Machine-learning estimates, not calculations

ML-HSE06 gives molybdenum substituting for boron next to a Na_i interstitial in c-BN (remark: shallow levels aren't counted) a +3/+2 ionization level above the VBM of 1.33 eV.
surrogate HSE06 predicts that a Ba atom occupying a Zr site next to Ca substituting for Zr in monoclinic ZrO2 (remark: shallow levels aren't counted) has a transition level above valence band (0/-2) of 1.53 eV.
ML-predicted HSE06 gives the As_P-Li_In pair in ZB InP (remark: shallow levels aren't counted) a E(-1/-2) − E_VBM of 0.57 eV.
ML-predicted HSE06 gives substitutional La on the Ga site with a vacancy on the Ga sublattice as its nearest neighbour in β-Ga2O3 (remark: shallow levels aren't counted) a transition level above valence band (+1/0) of 1.3 eV.